Calculated results with some random noise added

{"compound": "Sc2O3", "space_group": "Ia-3", "system": "interstitial Sb carrying total charge +5, bixbyite", "method": "approximate HSE06", "remark": "r2SCAN's barrier changed by +0.54 eV from the smaller supercell to the larger, so it may not be converged in the cell's size", "diffusion barrier (in all three dimensions) [eV]": 2.98}
{"compound": "corundum Al2O3", "space_group": "R-3c, No. 167", "system": "migration of the vanadium interstitial, charge state +2, unpaired electrons: 3", "method": "approximate DFT-r2SCAN", "migration barrier (along [0 0 1]) [eV]": 3.49}